Estimates from a network trained on simulations for real and hypothetical materials.

Mg2CuSi (Amm2, No. 38)
functional: ML-r²SCAN
electrical resistivity at 300 K: 12.3 μΩ·cm

Zn21Co7GeSe29 (P4mm, No. 99), Se-on-Co antisite defect (Se_Co)
functional: ML-r2SCAN with HSE06 band edges
remark: further charges may be stable
(0/-1) defect level above the top of the valence band: 1.08 eV

Ca3InN2 (P6_3/mmc, No. 194)
functional: ML-r2SCAN+rVV10
estimated energy band gap: 0.00 eV

V3RuPbSO12 (P2_1/c, No. 14)
functional: ML-r2SCAN and HSE06
ε_∞: 4.54